Al0.3125Ga0.6875As0.875Sb0.125/Al0.1875Ga0.8125As heterostructure, (001) orientation, at the in-plane lattice constant of GaAs by ML-HSE06 + SOC (remark: this method failed a lab check) => CBO (Al0.1875Ga0.8125As relative to Al0.3125Ga0.6875As0.875Sb0.125) -0.12 eV
YLa3O6 (Ia-3), O migration by the vacancy mechanism, charge: -2, path: the easiest by ML-r2SCAN on a learned potential's paths => migration energy barrier 0.77 eV
Ag2SnF6 (silver tin fluoride) (P-31m, trigonal) by ML-HSE06 => estimated band gap 3.16 eV
amorphous Co51B41Si8 by ML-r²SCAN (remark: a learned potential made the glass) => formation energy E_f -0.08 eV per atom
non-crystalline AsSe (atomic ratio As:Se = 21:79) by ML-r2SCAN+rVV10 (remark: a learned potential made the glass) => modulus of elasticity 12.9 GPa
amorphous Si78Ba15La7 oxide by ML-r2SCAN with HSE06's shift (remark: a learned potential made the glass; this method failed a lab check) => estimated E_Tauc 6.52 eV
Mg2Pt5Ge (magnesium platinum germanide) (Pbam, orthorhombic) by ML-GGA-PBEsol => room-temperature resistivity 19.1 uOhm cm
Y3Cu2Si2 (yttrium copper silicide) (R-3m, rhombohedral) by ML-r²SCAN => plasma frequency 2.85 eV
Zr-Mn-Zn compound Zr2MnZn3 (R-3m, rhombohedral) by ML-r²SCAN => bulk modulus K 107 GPa
Ti4Mo2Si5 (titanium molybdenum silicide) (Ibam, orthorhombic) by ML-r²SCAN => heat of formation -0.71 eV per atom
Ta3VFeB7 (P3m1) by ML-r²SCAN => room-temperature resistivity 21.8 uOhm cm
Sr-Al-Ga-Ni compound Sr9Al2Ga4Ni18 (P4mm, tetragonal) by ML-r²SCAN => plasma frequency 2.40 eV
CsRbTe (cesium rubidium telluride) (P-62m, hexagonal) by ML-r2SCANh => estimated band gap 2.82 eV
Eu on CdS(0001) by ML-r²SCAN => interfacial energy per unit area (γ_int) -5.12 J m-2
film of amorphous Sr2Nb2O7 on 4H-SiC by ML-r2SCAN with hybrid band edges (remark: a learned potential made the glass; this method failed a lab check) => CBO (Sr2Nb2O7 relative to 4H-SiC) -0.20 eV
Cu2BaSnSe4 (copper barium tin selenide) (I-42m, tetragonal), T = 300 K by ML-r²SCAN => lattice thermal conductivity without isotope scattering 1.24 W/mK
SrCeO3 (strontium cerium oxide) (R3c, rhombohedral) by ML-DD-r2SCANH => estimated band gap 5.01 eV
Co (Fm-3m, cubic), dilute solid solution of aluminum by ML-r²SCAN => enthalpy of solution from the pure element -0.96 eV
non-crystalline Al24.4La13.7Si6.2O27.8N27.8 by ML-r2SCAN+rVV10 (remark: a learned potential made the glass) => modulus of elasticity 126 GPa
Er2Sn2Se7 (Pbam), neutral Sn vacancy, Sn-rich by ML-r²SCAN => formation energy 2.61 eV
ScPtSb (scandium platinum antimonide) (F-43m, cubic), Ge atom occupying a Sb lattice site by ML-r2SCAN with HSE06 band edges (remark: further charges may be stable) => (0/-) level relative to the valence band maximum 0.01 eV
Hf2Mg2Ga6Hg3Se15 (P1) by ML-r2SCAN+rVV10 => ε(0) 12.2
LiPt2Te2 (P-4c2) by ML-r²SCAN => plasma frequency 3.70 eV
amorphous La60Ti22Si18 oxide by ML-r²SCAN (remark: a learned potential made the glass) => estimated band gap Eg including band-tail states 3.74 eV